Crystal	Space group	Functional	RI
hexagonal KAgThS3	P6_3/mmc	ML-r²SCAN	2.23
triclinic CaMgMn2P14	P-1	ML-r2SCAN, of the electrons alone, at long wavelengths	3.75
orthorhombic AgBiSeF2	Cmcm	ML-HSE	2.28
trigonal NaMg(MoO4)F	P31m	ML-HSE	1.621